Estimates for ideal, clean interfaces

When Pb(111) in contact with B-terminated HfB2(0001) is calculated with estimated r²SCAN+rVV10 (remark: this method has passed no lab check, and failed one on pairs that react), the reversible work per unit area to separate the interface into two free surfaces is 2.17 J m⁻².

We ran estimated r²SCAN+rVV10 on a SnO(001)/NaAlF4(010) junction and found that its work per unit area to separate the interface into two free surfaces is 0.19 J m⁻².

We ran estimated r²SCAN+rVV10 on an Ir2Si(100)/Pd20Te7(01-12) junction and found that its work per unit area to separate the interface into two free surfaces is 3.29 J m⁻².

When P42/m PdS(110) on F-43m CdTe(110) is calculated with estimated r²SCAN+rVV10, the work per unit area to separate the interface into two free surfaces is 0.61 J m⁻².

When a LaNi2(111)/ZrMo2(111) junction is calculated with estimated r²SCAN+rVV10, the work per unit area to separate the interface into two free surfaces is 4.16 J m⁻².

We ran estimated r²SCAN+rVV10 on a Co2Al9(001)/RuAl(110) junction and found that its work per unit area to separate the interface into two free surfaces is 4.25 J m⁻².

When Os(0001) in contact with BaF2(110) is calculated with estimated r²SCAN+rVV10 (remark: this method failed a lab check: a work of adhesion's change between two substrates), the reversible work per unit area to separate the interface into two free surfaces is 0.48 J m⁻².

When Pa-3 PdAs2(100) on C2/c Li3TaO4(001) is calculated with estimated r²SCAN+rVV10 (remark: this method failed a lab check: work of separation), the work per unit area to separate the interface into two free surfaces is 0.66 J m⁻².

When a TaS2(0001)/NiSi(111) junction is calculated with estimated r²SCAN+rVV10, the work per unit area to separate the interface into two free surfaces is 1.71 J m⁻².

When R-3m Bi4Se3(0001) on Fm-3m NbN(100) is calculated with estimated r²SCAN+rVV10, the work per unit area to separate the interface into two free surfaces is 0.89 J m⁻².

We ran estimated r²SCAN+rVV10 on Al3Sc(111) in contact with V2O5(001) (remark: this method failed a lab check: a work of adhesion's change between two substrates) and found that its reversible work per unit area to separate the interface into two free surfaces is 2.67 J m⁻².

When a Ni(100)/CaHBr(001) junction is calculated with estimated r²SCAN+rVV10 (remark: this method failed a lab check: work of separation), the work per unit area to separate the interface into two free surfaces is 0.43 J m⁻².

We ran estimated r²SCAN+rVV10 on a KI(100)/RbLuO2(0001) junction and found that its work per unit area to separate the interface into two free surfaces is 0.19 J m⁻².

We ran estimated r²SCAN+rVV10 on a Na2PtO2(001)/t-HfO2(100) junction and found that its work per unit area to separate the interface into two free surfaces is 1.06 J m⁻².

We ran estimated r²SCAN+rVV10 on a Ti2AlC(0001)/Nb4AlC3(0001) junction and found that its work per unit area to separate the interface into two free surfaces is 4.97 J m⁻².

When a Hf5Si3(10-10)/TiGa3(001) junction is calculated with estimated r²SCAN+rVV10, the work per unit area to separate the interface into two free surfaces is 3.67 J m⁻².